Estimates, from a fitted model

# ML-estimated energy gap [eV]
CaS0.97Se0.03 = 4.5
In0.1Ga0.9As0.8P0.2 = 1.6
Zn0.59Mg0.41WO4 = 4.0
Al0.02Ga0.98As = 1.4
In1 Na1 O6 Ti2 = 3.5
Sb1 Si6 = 0.8
Ce1 F5 Na1 = 4.7
Al0.52Ga0.48N = 4.6
B1 Lu1 O8 Ta2 = 4.7
Ca1 Ge1 Na2 O4 = 4.8
YbCo0.96Ag0.04B5O10 = 3.7
Cl1 Li3 O4 W1 = 5.2
Cu1 S2 Sn1 = 1.2
Zn0.97Cd0.03PSe3 = 2.4
Cu2CdGeTe1.2Se2.8 = 1.1
Ga0.7In0.3SnAsSe = 0.9
Cd0.2Zn0.8GeAs2 = 1.0
K2 Nb2 O7 Sr1 = 3.4
C6 Cs3 Fe1 N6 = 3.8
Al2 Ge4 Ir4 Sr1 = 0.39
FeO0.3S0.7 = 0.9
YbTi0.95La0.05TaO6 = 3.8
Li6AsO5Cl = 5.7
Fe1 O3 S1 Se3 = 2.2